| compound | space group | system | functional | remark | result |
|---|---|---|---|---|---|
| Zr$_2$MnAu | P4/mmm | - | ML-r2SCAN | - | minimum reflectance of the dip 42.6 % |
| chalcopyrite magnesium germanium diarsenide | - | C-for-As substitution (C$_{\mathrm{As}}$) | ML-HSE06 | further charges may be stable | transition level ε(0/−) measured down from the CBM 1.51 eV |